Read every value below as a machine-learned estimate of what the stated method would give, not as a calculation or measurement. Some random noise has been added.

As for a complex of one vacancy and one In on adjoining lattice sites in silicon after capturing the vanadium interstitial (remark: all defects neutral), the stepwise interstitial binding energy with ML-HSE06 comes out at 1.90 eV.
Result for Ag(111)/IrO2(110) (rutile structure) with 12.2 atoms of S per square nanometre between film and substrate (remark: this method has passed no lab check, and failed one on pairs that react), ML-r2SCAN+rVV10 level, relaxed work of separation: about 0.9 J/m².
The value we adopt for the ML-HSE06 neutral-pair binding energy (positive when the pair is more stable than its separate neutral parts) of one Ag atom in place of a host Ga atom adjacent to a single Re atom replacing Ga in GaAs is about 0.24 eV.
For the Pt interstitial where BaSi meets Si(001) (remark: an idealized interface), we find the ML-r2SCAN interface segregation energy (referenced to the dopant inside the semiconductor, negative if the best interface site attracts it) to be -2.7 eV.
At the ML-r2SCAN level, the separation energy per unit area (after relaxation, impurity kept on the side that minimizes the energy) for an interface holding 1.3e15 atoms/cm² of H between Au(111) and fluorite-type NiSi2(110) (remark: not checked against measurements) is 0.2 J/m2.
